Compound, Symmetry, Case, Functional, Remark, Result
BaCuGaP2 (barium copper gallium phosphide), Pnma, -, ML-DFT-r2SCAN, -, estimated bandgap energy 0.10 eV
NiPO3Br, P1, -, ML-DFT-r2SCAN, -, estimated bandgap energy 2.24 eV
RaMgP2O7, P2_1/c, -, ML-DFT-r2SCAN, -, optical permittivity ε_opt 2.64
intermetallic Mo2CoBe3, P6_3/mmc, -, ML-DFT-r2SCAN, -, rigidity modulus 138 GPa
ZnBe4Te5, R3m, "Zn on Te's site, in the growth that favours it most", ML-r2SCAN+rVV10 with HSE06 band edges, further charges may be stable, formation energy (E_F = E_g/2) 3.05 eV
amorphous Ge15Ga10Sn3S72, -, -, ML-r2SCAN+rVV10, a learned potential made the glass, Young's modulus 18.0 GPa
La4As4S3O9, P2_1/c, "neutral vacant La site, under lanthanum-rich conditions", ML-r2SCAN+rVV10, -, formation energy E_f 10.78 eV
CeSnO3 (cerium tin oxide), Cmcm, -, ML-r2SCAN+rVV10, -, formation energy -2.74 eV atom⁻¹
Ca3Mo2Si4O14, C2/c, -, ML-r2SCAN+U, -, m_e* 0.61 m₀
Cs2TlI5 (cesium thallium iodide), I4mm, -, ML-r2SCAN+rVV10, -, hole effective mass m_p* 0.95 m₀
junction between In0.375Al0.125Ga0.5As0.8125P0.1875 and Al0.25Ga0.75As0.5Sb0.5 (substrate: InAs(001)), -, -, ML-HSE06+SOC, this method failed a lab check, conduction band offset of the second layer with respect to the first layer 0.38 eV
amorphous Mg61As39 oxynitride with 39% N, -, -, an ML model of a learned potential, -, ρ 3.54 g/cm^3
Ru(0001) on CoSi2(110) (fluorite structure), -, -, ML-r2SCAN+rVV10, this method failed a lab check, ideal work of separation 4.76 J/m2
junction between Sr0.5Ba0.5ZrO3 and Y0.5La0.5LuO3 (substrate: SrHf0.75Ti0.25O3(001)), -, -, an ML model of a dielectric-dependent hybrid+SOC, this method failed a lab check, valence band offset of the first layer with respect to the second layer -0.98 eV
SrSn4(AsO4)6, R-3, C on O's site, ML-r2SCAN with HSE06 band edges, further charges may be stable, transition level ε(+1/0) measured from the VBM 3.43 eV
MgSiC2F12, P312, -, ML-DFT-r2SCAN, -, m_e* 1.49 m₀
Sb2TeSe2, R3m, Mn on the Sb site, ML-r2SCAN+rVV10 with HSE06 band edges, further charges may be stable, acceptor ionization energy (0/−1) 0.11 eV
BeGa2SiN4, Pmn2_1, -, ML-DFT-r2SCAN, -, hole effective mass m_p* 1.18 m₀
intermetallic Pr3Au4Sn4, Immm, -, ML-DFT-r2SCAN, -, bulk resistivity at room temperature 41.0 μΩ cm
intermetallic V5Co2Rh, Ia-3, -, ML-DFT-r2SCAN, -, ħω_p 2.67 eV
Cu8Ni3Ge4P16Rh, I4/mmm, -, ML-r2SCAN+rVV10, -, bulk elastic modulus 123 GPa
LaYAg6S6 (lanthanum yttrium silver sulfide), R-3, -, ML-DFT-r2SCAN, -, total (electronic + ionic) dielectric constant 17.1
Ca2NC, P-42m, (001)-oriented surface, ML-DFT-PBEsol, -, WF 2.73 eV
SrSb2Pd3PtAu2, P4/mbm, -, ML-r2SCAN+rVV10, -, bulk elastic modulus 119 GPa